Estimated by a model fitted to DFT

[ML-estimated DFT-HSE06] sapphire (alumina), Mg-on-Al substitution neighboring a Mo-on-Al substitution (MgAl–MoAl) (remark: shallow levels aren't counted): (−1/−2) thermodynamic transition level below the conduction band edge = 1.35 eV
[ML-predicted DFT-HSE06] ordered zinc-blende Si0.5Ge0.5, Co hopping between interstitial positions, q=+1: migration barrier = 0.62 eV